Estimated by a model fitted to DFT

* monoclinic HfO2, Be on the Hf site paired with S replacing an O atom: surrogate HSE06 (remark: shallow levels aren't counted) energy of the +2/0 transition above the valence band top 2.52 eV
* monoclinic ZrO2 (space group P21/c), Ba substituting for Zr next to the P-on-Zr substitution: ML-estimated HSE06 complex binding energy for total charge -1 1.45 eV
* zinc-blende GaAs, Cu_Ga-Sr_Ga pair: ML-predicted HSE06 energy released by the reaction Cu_Ga(0) + Sr_Ga(+1) → Cu_Ga–Sr_Ga(+1) 0.56 eV
* 4H-carborundum, vanadium interstitial complexed with substitutional K on the C site: surrogate DFT-HSE06 binding energy (positive if they attract) (K_C(-3) + vanadium_i(+1) → K_C–vanadium_i(-2)) 2.63 eV